Estimated by a model fitted to DFT

When V6Si5(110) [Ibam] grown on VTc(110) [Pm-3m] is calculated with surrogate r2SCAN+rVV10, the work of interfacial separation is 5.01 J/m^2. We ran surrogate r2SCAN+rVV10 on R-3m Pt3Te4(0001) on R-3m TlErS2(0001) (remark: this method failed a lab check: work of separation) and found that its work of interfacial separation is 0.29 J/m^2. When WC(10-11) [P-6m2] grown on AgGaS2(110) [I-42d] is calculated with surrogate r2SCAN+rVV10 (remark: this method failed a lab check: work of separation), the work of interfacial separation is 2.25 J/m^2. We ran surrogate r2SCAN+rVV10 on Y2C(10-14) [R-3m] grown on LaOBr(001) [P4/nmm] (remark: this method failed a lab check: work of separation) and found that its work of interfacial separation is 0.51 J/m^2. When Cu3Al(100) [Pmmn] grown on RuAl2(001) [Fddd] is calculated with surrogate r2SCAN+rVV10 (remark: this method failed a lab check: work of separation), the work of interfacial separation is 3.65 J/m^2. When ScPt(111) [Pm-3m] grown on SrHg(100) [Pm-3m] is calculated with surrogate r2SCAN+rVV10, the work of interfacial separation is 2.22 J/m^2. We ran surrogate r2SCAN+rVV10 on Zr3Si(110) [P4_2/n] grown on MoP(0001) [P-6m2] and found that its work of interfacial separation is 4.89 J/m^2. We ran surrogate r2SCAN+rVV10 on TiGa3(001) [I4/mmm] grown on PbTiO3(110) [Pm-3m] (remark: this method failed a lab check: work of separation) and found that its work of interfacial separation is 2.09 J/m^2. When WSe2(0001) [P6_3/mmc] grown on Ge(100) [Fd-3m] is calculated with surrogate r2SCAN+rVV10, the work of interfacial separation is 0.4 J/m^2. We ran surrogate r2SCAN+rVV10 on Mo3Te4(01-12) [R-3] grown on PtTe2(0001) [P-3m1] and found that its work of interfacial separation is 0.28 J/m^2. We ran surrogate r2SCAN+rVV10 on Ni3Sn4(20-1) [C2/m] grown on XeF2(101) [I4/mmm] (remark: this method failed a lab check: work of separation) and found that its work of interfacial separation is 2.05 J/m^2. We ran surrogate r2SCAN+rVV10 on BaMg2Bi2(0001) [P-3m1] grown on Rb2P3(111) [Fmmm] and found that its work of interfacial separation is 0.49 J/m^2.